Properties predicted by machine learning for known or invented materials

[ML-HSE06 + spin-orbit coupling] GaAsSb (Sb fraction 0.6875)–InAs0.25P0.5Sb0.25 heterointerface, (001) orientation, at the in-plane lattice constant of InP (remark: this method failed a lab check): conduction band offset (InAs0.25P0.5Sb0.25 relative to GaAs0.3125Sb0.6875) = -0.43 eV
[ML-DFT-r2SCAN] TiRe3P2 [Pmc21]: ħω_p = 2.22 eV
[ML-r2SCAN+rVV10] CsSeSbS3 [P21/m, No. 11], neutral missing S atom, S-rich conditions: energy of formation = 0.59 eV
[ML-r2SCAN and r2SCAN+rVV10] SrSF [C2/m, No. 12]: static relative permittivity = 8.0
[ML-r2SCAN+rVV10] BaAg6Ge2 [P4/mmm, No. 123], (112)-oriented surface: work function Φ = 3.95 eV
[ML-DFT-HSE06] GaSe [P-6m2], Br on Se's site (remark: further charges may be stable): (0/-1) thermodynamic transition level above the valence band edge = 1.37 eV
[ML-r2SCAN+rVV10] Fm-3m SrTe(100) on Fd-3m Si(111), fit 2 (remark: this method failed a lab check): interfacial work of separation = 1.04 J/m²
[ML-DFT-r2SCAN] Ti2Te2S [P21/m, No. 11], (10-1)-oriented surface: work function Φ = 4.68 eV
[ML-DFT-r2SCAN] Mn6CrO8 [Pnma, No. 62], (011)-oriented surface: ΔE_ads(CH3) at the r²SCAN level = 0.46 eV
[ML-r2SCAN+rVV10] CsBa4Si5 [Pmmn, No. 59]: formation energy = -0.44 eV/atom
[ML-DFT-r2SCAN] SmPO4 [P21/c], P and Sm on each other's sites, charge: 0: defect formation energy E_form of a closely spaced antisite pair = 7.18 eV
[ML-DFT-r2SCAN] Ca2PtAg [P21/m, No. 11], (10-1)-oriented surface: work function Φ = 2.80 eV
[an ML model of the study of adsorption in HSE06 (starting from r2SCAN+rVV10's structures)] Hf3Zn2N2 [P63/mmc], (0001) surface: CO adsorption energy (HSE06) = -0.76 eV
[ML-r2SCAN+rVV10 with HSE06 band edges] BaSe2 (barium diselenide) [I4/mcm, No. 140], substitutional Tc impurity at the Se site (remark: further charges may be stable): (0/-1) thermodynamic transition level above the valence band edge = 1.18 eV
[ML-DFT-r2SCAN] Co2Be [I4/mcm, No. 140] (remark: without LO-TO splitting): top zone-centre optical mode = 541 cm^-1
[ML-DFT-r2SCAN] Sc3Hf4ZrN8 [R-3m, No. 166]: formation energy = -2.08 eV/atom
[ML-DFT-r2SCAN] crystalline W3ZrN4 on amorphous HfSiO4 (remark: a learned potential made the glass; this method failed a lab check): metal gate effective work function = 4.77 eV
[ML-DFT-r2SCAN] NaH2Pd2O2 [I4/mmm, No. 139]: estimated VBM–CBM gap = 0.00 eV
[ML-DFT-r2SCAN] ScNb5Co3Mo10 [Pmm2, No. 25]: estimated VBM–CBM gap = 0.00 eV
[ML-r2SCAN+rVV10] NbTeFBr2 [Cc, No. 9]: mh* = 1.51 mₑ
[ML-r2SCAN+rVV10] glassy indium gallium silicon aluminum oxide (Ga/(In+Ga+Si+Al) = 0.14, Si/(In+Ga+Si+Al) = 0.1, Al/(In+Ga+Si+Al) = 0.08) (remark: a learned potential made the glass): modulus of elasticity = 106 GPa
[ML-r2SCAN+rVV10] MgZnPo2 [R3m]: estimated VBM–CBM gap = 0.56 eV
[an ML model of the study of a defect (r2SCAN, against HSE06's band edges)] Bi14CrO24 [P1, No. 1], substitutional Pb impurity at the Bi site (remark: further charges may be stable): defect formation energy at mid-gap under the most favorable growth conditions = 0.22 eV
[ML-DFT-r2SCAN] Ba2CaWO6 (barium calcium tungsten oxide) [P21/c, No. 14], Ca and Ba on each other's sites, charge: 0: defect formation energy E_form of a closely spaced antisite pair = 1.83 eV